Learned estimates of DFT results for known or invented materials

compound & symmetry & system & method & remark & result \\
\hline
zinc beryllium selenide ZnBeSe$_{2}$ & I$\bar{4}$2d, tetragonal & lithium atom occupying a beryllium lattice site & ML-r2SCAN with HSE06 band edges & further charges may be stable & transition level above valence band (0/-1) 0.23 eV \\
a-La$_{0.44}$Si$_{0.4}$B$_{0.16}$O$_{1.093}$N$_{0.404}$ & - & - & ML-r2SCAN+rVV10 & a learned potential made the glass & density 4.62 g/cm³ \\
ScBi2 & Cmcm & (110) surface & ML-r2SCAN & - & surface energy 0.52 J/m2 \\
Ru (0001) bonded to β-YF3-structured YF$_{3}$ (010) & - & - & ML-r2SCAN+rVV10 & this method failed a lab check & work of separation 0.53 J/m² \\
P21/m V2O5(001) on R-3m N2Te2S(0001) & - & - & ML-r2SCAN+rVV10 & this method failed a lab check & work of separation 0.36 J/m² \\
Tl in Ni at 400 K & - & - & ML-r2SCAN & - & free energy of segregation to grain boundaries -0.99 eV \\
potassium zirconium oxide KZr$_{15}$O$_{32}$ & P1, triclinic & (131)-oriented surface & ML-r2SCAN & - & surface energy 1.05 J/m2 \\
SrCa2Pt & Cmcm & - & ML-r2SCAN+rVV10 & - & estimated band gap 0.00 eV \\
amorphous 75SiO$_{2}$·13.1Ta$_{2}$O$_{5}$·11.9B$_{2}$O$_{3}$ & - & - & ML-r2SCAN & a learned potential made the glass & static dielectric constant 5.54 \\
Zn46Ir3Pd3 & Ibam & (010) surface & ML-r2SCAN & - & surface energy 1.04 J/m2 \\
Pd-Cu-In compound Pd$_{3}$CuIn$_{4}$ & R3, rhombohedral & - & ML-r2SCAN & - & plasma frequency 5.44 eV \\
francium sodium tantalum selenide FrNa$_{2}$TaSe$_{4}$ & I$\bar{4}$2m, tetragonal & - & ML-r2SCAN & - & electronic permittivity by r2SCAN 4.03 \\
amorphous Al0.8La0.2O0.91N0.39 on Ga2AsP & - & - & ML-r2SCAN with hybrid band edges & a learned potential made the glass; this method failed a lab check & electron barrier 1.50 eV \\
AlSr on top of a-HfO$_{2}$ & - & - & ML-r2SCAN & a learned potential made the glass; this method failed a lab check & effective work function 3.24 eV \\
TiS$_{2}$ (0001) [P$\bar{3}$m1]/Na$_{2}$Se (111) [Fm$\bar{3}$m] junction, coincidence cell 2 & - & - & ML-r2SCAN+rVV10 with HSE06 band edges & - & valence offset (film less substrate) -0.01 eV \\
CuAlS$_{2}$ (101) [I$\bar{4}$2d] on WSi$_{2}$ (001) [I4/mmm] & - & - & ML-r2SCAN+rVV10 & this method failed a lab check & work of separation 1.39 J/m² \\
a-TeO$_{1.455}$N$_{0.364}$ & - & - & ML-HSE06 & a learned potential made the glass & estimated gap with tail states 2.78 eV \\
3C-Ag & - & Fe as a dilute alloying solute & ML-r2SCAN & - & heat of solution from its element 1.23 eV \\
P63/mmc Nb2AlC(0001) on Pbcm PbO(100) & - & - & ML-r2SCAN+rVV10 with HSE06 band edges & this method failed a lab check & electron barrier 0.52 eV \\
(11$\bar{2}$0)-oriented KP$_{3}$O$_{8}$ surface & P$\bar{3}$, trigonal & - & ML-r2SCAN & - & ionization potential 8.10 eV \\
Er-Ru-Ga compound ErRuGa$_{3}$ & Pm$\bar{3}$m, cubic & - & ML-r2SCAN & - & plasma frequency 3.40 eV \\
(100)-oriented Ge$_{7}$S$_{8}$ surface & Imm2, orthorhombic & from the bulk band edges & ML-r2SCAN+rVV10 & - & ionization potential 5.27 eV \\
bismuth copper tungsten oxide BiCuW$_{2}$O$_{8}$ & P$\bar{1}$, triclinic & bismuth on the copper site & ML-r2SCAN with HSE06 band edges & further charges may be stable & transition level above valence band (+1/0) 1.81 eV \\
Pb4Re6O19 & I23 & (110) surface & ML-RPBE & - & adsorption energy of COOH by RPBE -1.02 eV \\
TiO(SO4) & P-1 & - & ML-r2SCAN & - & electron effective mass 4.9 m_e \\
WC (10$\bar{1}$0) [P$\bar{6}$m2] on BN (100) [F$\bar{4}$3m] & - & - & ML-r2SCAN+rVV10 & this method failed a lab check & work of separation 3.83 J/m² \\
GaAs/Zn$_{0.6875}$Cd$_{0.3125}$S heterostructure, coherently strained to (001)-oriented GaAs$_{0.875}$P$_{0.125}$ & - & - & ML-HSE06 with spin–orbit coupling & this method failed a lab check & hole barrier from the first layer into the second 1.45 eV \\
bilayer NiS3 & - & - & ML-r2SCAN+rVV10 & this method failed a lab check & work of separation 0.402 J/m² \\
In0.25Ga0.75As0.4375P0.5625/Si0.75Ge0.25 on Ge(001) & - & - & ML-HSE06 with spin–orbit coupling & this method failed a lab check & electron barrier from the first layer into the second -0.57 eV \\
a-As$_{22}$Se$_{47}$S$_{31}$ & - & - & ML-HSE06 & a learned potential made the glass & estimated gap without tail states 2.38 eV \\
CoGa$_{3}$/AlGaN$_{2}$ (000$\bar{1}$) metal-semiconductor junction & - & - & ML-r2SCAN with HSE06 band edges & this method failed a lab check & electron barrier 1.86 eV \\
ScVC2 & R-3m & (10-14) surface & an ML model of the study of adsorption in HSE06+D4 (starting from r2SCAN's structures) & - & adsorption energy of H2O by HSE06+D4 -0.75 eV \\